Output of a DFT surrogate (not calculations)

ML-DFT-HSE06 run on In(TeO3)Cl [P2_1/c] finished: refractive index = 1.98
ML-r²SCAN+rVV10 run on Fm-3m ZrN(100) on P63/mmc GaS(0001) finished: interface dipole = -2.11 eV